Crystal; Space group; Case; Theory; Remark; Result
Mg8ZnN6; No. 193; C replacing N (CN); an ML model of the study of a defect (r2SCAN, against HSE06's band edges); further charges may be stable; ΔEf of the defect at midgap under optimal growth conditions for its formation 3.75 eV
Ba4Ga2O7; P21/c; Pt on Ga's site, in the growth that favours it most; ML-r2SCAN with HSE06 band edges; further charges may be stable; formation energy with the Fermi level at midgap 1.25 eV